IrGe4 (P3121), germanium–iridium anti-site defect pair, charge: 0 by ML-DFT-r2SCAN => site-exchange energy for two neighboring atoms 2.52 eV
CuTaWO6 (P-421m), tantalum–tungsten anti-site defect pair, charge: 0 by ML-DFT-r2SCAN => site-exchange energy for two neighboring atoms -0.09 eV
Co6As2P (C2), cobalt–phosphorus anti-site defect pair, charge: 0 by ML-DFT-r2SCAN => site-exchange energy for two neighboring atoms 2.23 eV
Ga6Cu7 (R-3m), Cu and Ga on each other's sites, charge: 0 by ML-DFT-r2SCAN => site-exchange energy for two neighboring atoms 0.33 eV
Ti5MoC6 (C2/m), titanium–molybdenum anti-site defect pair, charge: 0 by ML-DFT-r2SCAN => site-exchange energy for two neighboring atoms -0.02 eV
Sc3Zn5 (I4/mmm), scandium–zinc anti-site defect pair, charge: 0 by ML-DFT-r2SCAN => site-exchange energy for two neighboring atoms 1.52 eV
Sc3NiPd (P21/m), palladium–nickel anti-site defect pair, charge: 0 by ML-DFT-r2SCAN => site-exchange energy for two neighboring atoms 0.20 eV
Sb2NS (P63/mmc), nitrogen–sulfur anti-site defect pair, charge: 0 by ML-DFT-r2SCAN => site-exchange energy for two neighboring atoms 1.77 eV
Sc3Zn8Te16Rh (Im-3m), zinc–tellurium anti-site defect pair, charge: 0 by ML-DFT-r2SCAN => site-exchange energy for two neighboring atoms 2.22 eV
Au3Rh4Sn13 (Pm-3n), tin–gold anti-site defect pair, charge: 0 by ML-DFT-r2SCAN => site-exchange energy for two neighboring atoms 1.35 eV
La2BC2 (I4/mmm), boron–lanthanum anti-site defect pair, charge: 0 by ML-DFT-r2SCAN => site-exchange energy for two neighboring atoms 7.84 eV
KAlGe (P4/nmm), potassium–aluminum anti-site defect pair, charge: 0 by ML-DFT-r2SCAN => site-exchange energy for two neighboring atoms 2.96 eV
Sc4FeSb2S10 (Pbcm), scandium–antimony anti-site defect pair, charge: 0 by ML-DFT-r2SCAN => site-exchange energy for two neighboring atoms 0.78 eV
Ca5ZnO6 (P4/mmm), oxygen–zinc anti-site defect pair, charge: 0 by ML-DFT-r2SCAN => site-exchange energy for two neighboring atoms 5.78 eV
NbAs (niobium monoarsenide) (Pmmn), niobium–arsenic anti-site defect pair, charge: 0 by ML-DFT-r2SCAN => site-exchange energy for two neighboring atoms 5.16 eV
La3As2Se (Immm), La and As on each other's sites, charge: 0 by ML-r²SCAN+rVV10 => site-exchange energy for two neighboring atoms 7.05 eV